Surrogate-model predictions

We ran ML-estimated r2SCAN on Ru_int(+1) in ZrO2 [P42/nmc] (tetragonal) and found that its migration energy is 2.23 eV.
We ran ML-HSE06 on F at an interstitial site adjacent to the Co interstitial in bixbyite Y2O3 and found that its binding energy (positive if they attract) (Co_i(-1) + F_i(-1) → Co_i–F_i(-2)) is 0.03 eV.
We ran ML-HSE06 on the Cl_Ge-Na_i complex in diamond-cubic Ge [Fd-3m] and found that its charge-conserving binding energy for Cl_Ge(+1) + Na_i(+1) → Cl_Ge–Na_i(+2) is 0.43 eV.
We ran ML-HSE06 on a complex of one C atom in an interstitial position and the Fe_i defect at nearest-neighbour separation in 4H-SiC (remark: shallow levels aren't counted) and found that its +1/0 thermodynamic level (from VBM) is 1.77 eV.